CuV(PO4)2 in P21/m; ML-r2SCAN; formation energy: -2.17 eV per atom
In0.375Al0.5Ga0.125As0.1875P0.8125/Si0.125Ge0.75Sn0.125 on GaAs(001); ML-HSE06 + SOC (remark: this method failed a lab check); hole barrier from the first layer into the second: -1.34 eV
wurtz-stannite Cu2HgSiSe4(010)/cubic BaSnO3(100) heterojunction, fit 3; ML-r²SCAN+rVV10 with HSE06 band edges; valence offset (film less substrate): 1.31 eV
SrCl2 (2L); ML-r²SCAN+rVV10 (remark: this method failed a lab check); work of separation: 0.266 J/m²
Ag3Ga2Sn in Fddd, (110) surface; ML-r2SCAN; adsorption energy of HCOO by r2SCAN: -1.29 eV
orthorhombic Au3Cu9Pr9Sb8Sr3 in P2221; ML-r2SCAN (remark: 4f levels left out); estimated band gap: 0.00 eV
rhombohedral Al2Ru3Sn2 in R3m; ML-r2SCAN; formation energy: -0.35 eV per atom
P63/mmc Hf2S(0001) on Fm-3m CaS(100); ML-r²SCAN+rVV10 with HSE06 band edges (remark: this method failed a lab check); electron barrier: 0.12 eV